Estimates for ideal, clean interfaces

SrCaGe(001)/Sr₂Si(010) interface | surrogate r²SCAN+rVV10 | work of separation: 1.03 J/m²
P42/nmc ZrO2(001) on P-3m1 SrMg2N2(10-11) | surrogate r²SCAN+rVV10 | work of separation: 1.14 J/m²
Im-3m Na(100) on Pm-3m ThRh3(111) | surrogate r²SCAN+rVV10 | work of separation: 1.33 J/m²
Po(100)/PdCoO₂(0001) interface | surrogate r²SCAN+rVV10 | work of separation: 2.92 J/m²
Y₄C₅(100)/PtSi(100) interface | surrogate r²SCAN+rVV10 | work of separation: 2.53 J/m²
Tc(0001)/ZrC(100) interface | surrogate r²SCAN+rVV10 | work of separation: 3.36 J/m²
TiAl(101) on WO3(001) (monoclinic tungsten trioxide structure) | surrogate r²SCAN+rVV10 (remark: this method failed a lab check: a work of adhesion's change between two substrates) | work of separation: 2.29 J/m²
CuPd(110)/Li₂O(111) | surrogate r²SCAN+rVV10 (remark: this method failed a lab check: a work of adhesion's change between two substrates) | work of separation: 0.87 J/m²